Surrogate-model predictions for materials that may not exist.

LiBi2TaN4 in Pmn21, (110) surface by ML-r²SCAN => VBM depth below vacuum 4.54 eV
In0.5Al0.0625Ga0.4375As–GaAs1−xPx (x = 0.25) heterointerface, strained to InAs (001) by ML-HSE06+SOC (remark: this method failed a lab check) => Ev(first layer) - Ev(second layer) -0.17 eV
MgClF3 in P-6m2, No. 187 by ML-PBE0 => high-frequency relative permittivity 2.08
Fm-3m BaO(100) on I4/mcm KN3(112) by ML-r2SCAN+rVV10 (remark: this method failed a lab check) => interface separation energy 0.38 J/m^2
BeSnAsP in I2_12_12_1, No. 24, scandium substitutional on beryllium by ML-r2SCAN with HSE06 band edges (remark: further charges may be stable) => E(-/0) - E_VBM 1.37 eV
zirconium trisulfide (ZrS3) in Cmcm, No. 63, arsenic substitutional on sulfur by ML-HSE (remark: further charges may be stable) => E(0/+) - E_VBM 0.83 eV
BiCrS(100) surface in P2_13, No. 198, from the bulk band edges by ML-HSE => VBM depth below vacuum 4.89 eV
interface between SrSi and GaN(10-10) by ML-r2SCAN with HSE06 band edges (remark: this method failed a lab check) => Schottky barrier Φn 0.81 eV
Ge24.6In5.6Ga4.9O64.9 glass by ML-r2SCAN+rVV10 (remark: a learned potential made the glass) => density (d) 4.56 g/cc
Ta26.5Y5.4O55.9N12.3 glass by an ML model of a learned potential => mass per unit volume 6.09 g/cc
MgTi2O5 in Cmcm, Au on Mg's site, in the growth that favours it most by ML-r2SCAN with HSE06 band edges (remark: further charges may be stable) => energy of defect formation with the Fermi level at the gap centre 1.71 eV
K6Th2Co2W3Cl30 in C2/m by ML-HSE => high-frequency relative permittivity 3.04
interface between HfIr3 and Ga2AsP(110) by ML-r²SCAN => interface energy 0.60 J/m^2
LaAuMnSi2 in P-31m by ML-r²SCAN => plasma frequency 2.68 eV
P3_121 BiPO4(10-10)/P6_3/mmc InGaO3(0001) interface by ML-r2SCAN+rVV10 with HSE06 band edges => Ev(film) - Ev(substrate) -0.20 eV
Ni3Ga2Ge in P-6m2, No. 187 by ML-GGA-PBEsol => enthalpy of formation -0.39 eV per atom
NbCoSn in P-42_1c, No. 114 by ML-r2SCAN, quasi-harmonic to first order => average linear CTE at 300 K (r2SCAN) 6.9 10⁻⁶/K
Na2SiTeO6 in R3 by ML-HSE => predicted band gap 5.32 eV
Sr6SiGe4 in P31c, No. 159 by ML-r²SCAN => bulk modulus B0 35.8 GPa
ordered NbSe2.5S2.5 in P4, No. 75 by ML-vdW-DF-cx => enthalpy of formation -0.49 eV per atom
amorphous SiO2/HfO2 with an oxide layer of 50% Cs and 50% Ra by ML-r²SCAN (remark: a learned potential made the glass; this method failed a lab check; the HfO2 is largely crystalline) => Vt shift -1.801 V
ML phosphorene supported on Ir(100) by ML-r2SCAN+rVV10 with HSE06 band edges (remark: this method failed a lab check) => Schottky barrier Φn 0.28 eV
Mg15Co2Se5S12 in Fddd, No. 70 by ML-r²SCAN => directionally averaged lattice thermal conductivity κl at 300 K for a monoisotopic composition (Peierls–Boltzmann equation, r2SCAN) 4.9 W/(m K)
La<sub>0.64</sub>Sc<sub>0.13</sub>Hf<sub>0.12</sub>Bi<sub>0.11</sub>O<sub>1.56</sub> glass by ML-r²SCAN (remark: a learned potential made the glass) => static relative permittivity εr 25.0
Si14.4Y10.3Ti9.9Al3.4O47.7N14.3 glass by ML-r²SCAN (remark: a learned potential made the glass) => formation energy -2.77 eV per atom
SrGaIrO6 in P312, No. 149, neutral missing oxygen atom, O-rich by ML-r²SCAN => E_form 0.72 eV
CuZn2AlSe4 in I-42m, No. 121, hydrogen interstitial by an ML model of the study of a defect (r2SCAN, against HSE06's band edges, with one trapped carrier's self-interaction removed) (remark: further charges may be stable) => mid-gap defect formation energy in the most favourable chemical-potential limit 1.99 eV
MgTi5O11 in Cmc21 by ML-r²SCAN => predicted band gap 3.04 eV
La7In7O30 in R-3, No. 148, lanthanum–indium anti-site defect pair, charge: 0 by ML-r2SCAN+U => swap energy ΔE_swap for two nearby atoms 0.93 eV
C8H12Br4(102) surface in P2_1/c, No. 14, from the bulk band edges by ML-r2SCAN+rVV10 => VBM depth below vacuum 6.43 eV
LiZr2PS2 in P6_3/mmc, No. 194 by ML-HSE => predicted band gap 0.00 eV
BaCa2Pt2 in I4/mmm by ML-r²SCAN => plasma frequency 2.68 eV